Surrogate-model predictions for materials that may not exist:

Task: estimate the ML-r²SCAN+rVV10 result for yttrium oxide (110) with a copper(001) overlayer (remark: this method failed a lab check).
Answer: ideal work of separation 1.22 J/m²

Task: estimate the ML-r²SCAN with HSE06 band edges result for bromine substituting for selenium (Br_Se) in BeHgSe2 (Pna21) (at the chemical potential limit most favorable to the defect) (remark: further charges may be stable).
Answer: ΔH_f (E_F = E_VBM + E_g/2) 0.46 eV

Task: estimate the ML-HSE06 result for interstitial O in ScNbO4 (P2/c) (remark: further charges may be stable).
Answer: (+1/0) CTL above the VBM 1.20 eV

Q: What does ML-r²SCAN with HSE06 band edges give for YRh/diamond(100) (remark: this method failed a lab check)?
A: The φ_Bn is 4.45 eV.

Task: estimate the ML-r2SCAN result for an isolated Co impurity in Al (P63/mmc).
Answer: enthalpy of solution from the pure element -0.62 eV

Q: What does an ML model of a learned potential give for silicon aluminum titanium oxynitride glass (Si0.81Al0.13Ti0.06O1.178N0.505)?
A: The volumetric mass density is 2.60 g/cm3.

Q: What does ML-HSE06 give for a selenium-site vacancy (V_Se) in ZnAg2SiSe3S (P-1) (remark: further charges may be stable)?
A: The acceptor ionization energy (0/-1) is 1.61 eV.

Task: estimate the ML model of the study of adsorption in HSE06+D4 (starting from r²SCAN's structures) result for the (011) Zn10AgCa surface (Pmmm).
Answer: HSE06+D4 adsorption energy of nitrogen 0.03 eV

Q: What does ML-r²SCAN+rVV10 give for the (001) surface of YbTl2Bi (P4/mmm)?
A: The γ_surf is 0.71 J/m².

Task: estimate the ML-r²SCAN+U result for BaNiFeCl7 (C2).
Answer: bulk elastic modulus 24.1 GPa

Task: estimate the ML-r2SCAN result for Y2La3B15O30 (I-4c2).
Answer: ε_inf 3.13

Q: What does ML-HSE06 give for Na2Ge2S3 (Cm)?
A: The estimated bandgap energy is 2.15 eV.

Q: What does ML-r²SCAN+rVV10 give for palladium(111)/1L-ZrSe3?
A: The work per unit area to rigidly separate the interface is 1.84 J/m².

Q: What does ML-r2SCAN give for Ni14Zn8Mn9Y (P-3)?
A: The modulus of rigidity (G) is 58 GPa.

Q: What does ML-r2SCAN give for CrHgSbS4 (Imma)?
A: The modulus of rigidity (G) is 24.3 GPa.

Q: What does ML-r²SCAN+rVV10 give for the (100) surface of RbLiZnGeO4 (I-4)?
A: The IP is 5.80 eV.

Q: What does an ML model of the study of adsorption in HSE06+D4 (starting from r²SCAN's structures) give for the (100) surface of TiSiO4 (I41/amd)?
A: The HSE06+D4 adsorption energy of hydrogen is -0.07 eV.

Q: What does ML-r²SCAN+rVV10 give for Ta0.81Ti0.14Li0.05Ox glass (remark: a learned potential made the glass)?
A: The volumetric mass density is 7.04 g/cm3.

Q: What does ML-r2SCAN give for Sn0.48In0.49Si0.03Ox glass (remark: a learned potential made the glass)?
A: The zero-frequency dielectric constant is 15.2.

Task: estimate the ML-r²SCAN with HSE06 band edges result for fluorine substituting for oxygen (F_O) in Nb2O5 (C2/c) (at the chemical potential limit most favorable to the defect) (remark: further charges may be stable).
Answer: ΔH_f (E_F = E_VBM + E_g/2) -1.16 eV

Q: What does ML-r²SCAN+U+rVV10 give for C4H14N2O10Te2V2 (P21/c)?
A: The ΔH_f is -0.92 eV/atom.

Task: estimate the ML-r²SCAN+rVV10 result for ditungsten carbide (111) with a cobalt(0001) overlayer (remark: this method failed a lab check).
Answer: ideal work of separation 3.82 J/m²

Q: What does ML-HSE06+SOC give for the magnesium sulfide/Ga0.0625Al0.9375P heterojunction, (001) orientation, at the in-plane lattice constant of Si0.5Ge0.5 (remark: this method failed a lab check)?
A: The band offset VBM(MgS) − VBM(Al0.9375Ga0.0625P) is -1.79 eV.

Q: What does ML-HSE06 give for the (110) TiScLaO5 surface (C2/c) (from the bulk band edges)?
A: The IP is 6.95 eV.